Predictions of a model fitted to DFT for real and hypothetical materials (not calculations):

ML-r2SCAN meta-GGA run on CaTl2Ag3 (P6/mmm) finished: lowest-energy plasmon = 8.3 eV
ML-r2SCAN meta-GGA run on monoclinic Ta3Zn2Al4 intermetallic (C2/m) finished: lowest-energy plasmon = 18.3 eV
ML-r2SCAN meta-GGA run on tetragonal CaTiPt2Mo intermetallic (I-4m2) finished: lowest-energy plasmon = 11.8 eV
ML-r2SCAN meta-GGA run on hexagonal La3YMg2Rh6 intermetallic (P63/mmc) finished: lowest-energy plasmon = 10.6 eV
ML-r2SCAN meta-GGA run on triclinic Co10Si9B9AsP (P-1) finished: lowest-energy plasmon = 22.0 eV
ML-r2SCAN meta-GGA run on tetragonal Sr2Pt4ZnGa3 intermetallic (P-4m2) finished: lowest-energy plasmon = 12.6 eV
ML-r2SCAN meta-GGA run on hexagonal MgAg6Al intermetallic (P-6m2) finished: lowest-energy plasmon = 8.1 eV
ML-r2SCAN meta-GGA run on tetragonal Mg2PtGa intermetallic (I-42m) finished: lowest-energy plasmon = 14.2 eV
ML-r2SCAN meta-GGA run on tetragonal calcium palladium gallium phosphide Ca2Pd7GaP3 (I-4m2) finished: lowest-energy plasmon = 14.3 eV
ML-r2SCAN meta-GGA run on orthorhombic La4Mg3Al14Au5 intermetallic (Pma2) finished: lowest-energy plasmon = 13.4 eV
ML-r2SCAN meta-GGA run on orthorhombic lanthanum samarium gallium oxide La4SmGaO (Cmcm) finished: lowest-energy plasmon = 10.9 eV
ML-r2SCAN meta-GGA run on cubic CWFeCo (F-43m) finished: lowest-energy plasmon = 20.4 eV
ML-r2SCAN meta-GGA run on cubic Th3Al intermetallic (Pm-3m) finished: lowest-energy plasmon = 13.5 eV
ML-r2SCAN meta-GGA run on TiAu3Zn2 (P4/mmm) finished: lowest-energy plasmon = 11.5 eV
ML-r2SCAN meta-GGA run on monoclinic indium iridium phosphide In2Ir2P (C2/c) finished: lowest-energy plasmon = 16.8 eV
ML-r2SCAN meta-GGA run on monoclinic NbPd3Pt2 intermetallic (P21/m) finished: lowest-energy plasmon = 16.7 eV
ML-r2SCAN meta-GGA run on cubic ZrFeMgAg intermetallic (F-43m) finished: lowest-energy plasmon = 12.9 eV
ML-r2SCAN meta-GGA run on cubic AgPt5 intermetallic (F-43m) finished: lowest-energy plasmon = 22.6 eV
ML-r2SCAN meta-GGA run on tetragonal SrMgPd2Pt intermetallic (I-4m2) finished: lowest-energy plasmon = 8.4 eV
ML-r2SCAN meta-GGA run on IrWTe4 (Pmn21) finished: lowest-energy plasmon = 19.0 eV
ML-r2SCAN meta-GGA run on triclinic hafnium manganese niobium germanide HfMn4Nb6Ge16 (P-1) finished: lowest-energy plasmon = 19.1 eV
ML-r2SCAN meta-GGA run on orthorhombic Sr2Ir3Mn9 intermetallic (Cmcm) finished: lowest-energy plasmon = 12.3 eV
ML-r2SCAN meta-GGA run on tetragonal CaPdGa intermetallic (P4/nmm) finished: lowest-energy plasmon = 11.9 eV
ML-r2SCAN meta-GGA run on monoclinic lutetium osmium carbide Lu3OsC4 (C2/m) finished: lowest-energy plasmon = 18.3 eV